Estimated by a model fitted to DFT

With ML-HSE06, we obtain for silver on the aluminum site paired with interstitial nickel in α-Al2O3 a stabilization energy of the pair in Ag_Al(-2) + Ni_i(0) → Ag_Al–Ni_i(-2) of 0.6 eV.
With ML-estimated DFT-r2SCAN, we obtain for interstitial vanadium diffusion in ZrO2 (P2_1/c) (monoclinic, +2 charge state) a migration barrier of 2.66 eV.
With ML-HSE06, we obtain for substitutional P on the O sublattice beside F on the O site in monoclinic HfO2 a complex binding energy for total charge +6 of -0.77 eV.
Calculations on arsenic in place of one carbon atom paired with oxygen replacing a carbon atom in 4H-SiC with surrogate HSE06 yield a binding energy (positive if they attract) (As_C(+1) + O_C(+2) → As_C–O_C(+3)) of -0.77 eV.
Calculations on Mn interstitial with charge +2 in silicon with ML-r2SCAN yield a kinetic barrier to long-range diffusion of 0.84 eV.
With ML-predicted HSE06, we obtain for a Se_N substitution paired with the O vacancy in sinoite (Si2N2O) a binding energy (positive if they attract) (Se_N(-1) + v_O(-1) → Se_N–v_O(-2)) of 0.68 eV.
Calculations on a single I atom replacing O directly beside substitutional Ti on the Hf site in Hf0.5Zr0.5O2 in hafnia's polar orthorhombic form, with Hf and Zr in alternate (001) planes with ML-HSE06 yield a binding energy (positive if they attract) (I_O(0) + Ti_Hf(-1) → I_O–Ti_Hf(-1)) of 1.28 eV.
Calculations on the nearest-neighbour configuration of one F atom in place of a host O atom and an extra C atom between lattice sites in zircon (ZrSiO4) with ML-predicted HSE06 (remark: shallow levels aren't counted) yield an energy of the +2/+1 transition above the valence band top of 2.81 eV.
With ML-predicted HSE06, we obtain for substitutional Ca on the Al site in the first coordination shell of Sn at a site normally held by Al in wurtzite AlN a binding energy for all-neutral constituents of 4.2 eV.
With surrogate HSE06, we obtain for As on Ga's site next to interstitial vanadium (V, which isn't a vacancy) in zinc-blende GaAs (F-43m) a binding energy (positive if they attract) (between neutral defects) of 1 eV.
Calculations on a nearest-neighbor pair of S at an O site and substitutional Be on the Sc sublattice in bixbyite Sc2O3 with ML-predicted HSE06 (remark: shallow levels aren't counted) yield a E(+5/+3) − E_VBM of 0.65 eV.
Calculations on As on O's site next to In on Ge's site in tetragonal GeO2 with estimated HSE06 yield a pair binding energy (As_O(-1) + In_Ge(-1) → As_O–In_Ge(-2)) of -0.54 eV.
Calculations on substitutional Ag on the Ge site in the first coordination shell of Te occupying one Ge site in germanium with estimated HSE06 yield a binding energy when E_F lies at the conduction band's bottom of 1.61 eV.
Calculations on Ga on W's site next to Si on W's site in 2H-WS2 with ML-HSE06 (remark: shallow levels aren't counted) yield a location of ε(-2/-3) above the valence band edge of 0.97 eV.
With surrogate HSE06, we obtain for substitutional Lu on the Cu site paired with the Zn_Cu substitutional defect at nearest-neighbour distance in cuprite Cu2O (remark: shallow levels aren't counted) a ε(+3/+2) referenced to the valence band edge of 0.59 eV.
With ML-predicted HSE06, we obtain for Na on Zn's site next to Sc on In's site in InGaZnO4 (P2/m) (an ordered alloy) a binding energy for E_F pinned at the valence band's top of 0.15 eV.
Calculations on C_i, q = 0 in ZnTe (F-43m) (zinc-blende) with ML-estimated r2SCAN yield a migration barrier of 0.64 eV.
Calculations on a nearest-neighbor pair of nitrogen replacing an oxygen atom and gallium at an oxygen site in wurtzite ZnO (P63mc) with estimated HSE06 (remark: shallow levels aren't counted) yield a ε(+3/+2) above the valence band maximum of 0.39 eV.
With ML-HSE06, we obtain for a complex of an extra, interstitial chromium atom and an oxygen interstitial in bixbyite In2O3 a binding energy with the Fermi level at the conduction band's bottom of 1.74 eV.
With ML-estimated HSE06, we obtain for an Al atom occupying an Y site next to Nb replacing an Y atom in bixbyite Y2O3 an energy lowering upon pairing, Al_Y(0) + Nb_Y(+1) → Al_Y–Nb_Y(+1) of 0.36 eV.
With ML-estimated HSE06, we obtain for Ge on the Zn sublattice with In substituting for Zn as its nearest neighbour in cubic ZnSe a binding energy (positive if they attract) (between neutral defects) of 0.19 eV.
With ML-HSE06, we obtain for the nearest-neighbour configuration of substitutional As on the S site and the Na_Zn substitutional defect in zinc-blende ZnS a reaction energy gain for As_S(+1) + Na_Zn(-1) + 2 h⁺ → As_S–Na_Zn(+2) of 1.1 eV.
Calculations on a complex of substitutional Be on the Si sublattice and an O_i interstitial in beta-Si3N4 (P63/m) with ML-estimated HSE06 (remark: shallow levels aren't counted) yield a -2/-4 thermodynamic level (from VBM) of 3.63 eV.
Calculations on a nearest-neighbor pair of Fe replacing a Ga atom and an Ag_Ga substitution in zinc-blende GaSb with ML-predicted HSE06 yield a neutral-state association energy of 0.16 eV.
Calculations on the Fe_Ga-C_i complex in β-Ga2O3 (C2/m) with ML-estimated HSE06 yield a binding energy in the neutral charge state of 0.51 eV.
With ML-HSE06, we obtain for the Ba_Si-V_Hf complex in zircon-type HfSiO4 a binding energy evaluated at the conduction band's bottom of -0.98 eV.
With ML-predicted HSE06, we obtain for a complex of Re on the W site and interstitial Ni in 2H-WSe2 a binding energy (positive if they attract) (Re_W(+1) + Ni_i(+1) → Re_W–Ni_i(+2)) of -0.54 eV.
Calculations on Hf on the Sr sublattice next to Ti substituting for O in tetragonal SrTiO3 with ML-predicted HSE06 (remark: shallow levels aren't counted) yield a transition level for +4/+2 relative to the VBM of 2.77 eV.
With ML-estimated r2SCAN, we obtain for mobile interstitial O with charge -2 in BAs (zinc-blende) a rate-limiting migration barrier of 1.88 eV.
Calculations on P occupying one Si site directly beside the P-on-O substitution in alpha-quartz SiO2 with ML-estimated HSE06 yield a binding energy for all-neutral constituents of 4.78 eV.
With estimated HSE06, we obtain for mobile interstitial As [+3] in YOF (R-3m) (rhombohedral) a hopping barrier for long-range diffusion of 1.86 eV.
Calculations on a nearest-neighbor pair of an extra, interstitial potassium atom and rhenium at a gallium site in wurtzite GaN (P63mc) with ML-HSE06 yield a binding energy (positive if they attract) (Re_Ga(+1) + K_i(+1) → Re_Ga–K_i(+2)) of -0.28 eV.